1L SnSe/Ni(100) interface | ML-r2SCAN+rVV10 | unrelaxed W_sep 2.90 J m-2
1L MoSSe (Se side down)/Ni(100) interface | ML-r2SCAN+rVV10 | unrelaxed W_sep 1.45 J m-2
monolayer α-In2Se3 (octahedral In down) on Rh(111) | ML-r2SCAN+rVV10 | unrelaxed W_sep 1.82 J m-2
1L SnO/Al(110) interface | ML-r2SCAN+rVV10 | unrelaxed W_sep 0.63 J m-2
monolayer PdS2 on Td-MoTe2 | ML-r2SCAN+rVV10 | unrelaxed W_sep 0.28 J m-2
1L phosphorene/IrTe2 interface | ML-r2SCAN+rVV10 | unrelaxed W_sep 0.33 J m-2
1L h-BN/Pd(111) interface | ML-r2SCAN+rVV10 | unrelaxed W_sep 0.54 J m-2
1L WSi2N4/TiSe2 interface | ML-r2SCAN+rVV10 | unrelaxed W_sep 0.29 J m-2
monolayer InSe on NiSi2(110) | ML-r2SCAN+rVV10 | unrelaxed W_sep 0.33 J m-2
monolayer HfS2 on Ga(010) | ML-r2SCAN+rVV10 | unrelaxed W_sep 0.63 J m-2
1L SnO/TaSe2 interface | ML-r2SCAN+rVV10 | unrelaxed W_sep 0.25 J m-2
1L HfS2/Co(0001) interface | ML-r2SCAN+rVV10 | unrelaxed W_sep 1.17 J m-2
1L MoS2/AuIn2(111) interface | ML-r2SCAN+rVV10 | unrelaxed W_sep 0.47 J m-2
1L BiOCl/Os(0001) interface | ML-r2SCAN+rVV10 | unrelaxed W_sep 0.46 J m-2
1L WSe2/Au(111) interface | ML-r2SCAN+rVV10 | unrelaxed W_sep 0.62 J m-2
1L BiOI/Cd(0001) interface | ML-r2SCAN+rVV10 | unrelaxed W_sep 0.34 J m-2
1L MoSe2/Mg(0001) interface | ML-r2SCAN+rVV10 | unrelaxed W_sep 0.50 J m-2
1L SnSe/Pt(110) interface | ML-r2SCAN+rVV10 | unrelaxed W_sep 3.30 J m-2
1L MoSSe (Se side down)/Zr(0001) interface | ML-r2SCAN+rVV10 | unrelaxed W_sep 2.10 J m-2
1L PtS2/Au(111) interface | ML-r2SCAN+rVV10 | unrelaxed W_sep 0.74 J m-2
1L ZrS2/Ta2Se interface | ML-r2SCAN+rVV10 | unrelaxed W_sep 0.43 J m-2
1L phosphorene/graphite interface | ML-r2SCAN+rVV10 | unrelaxed W_sep 0.34 J m-2
monolayer WS2 on TiS2 | ML-r2SCAN+rVV10 | unrelaxed W_sep 0.28 J m-2
monolayer PbI2 on NiTe2 | ML-r2SCAN+rVV10 | unrelaxed W_sep 0.20 J m-2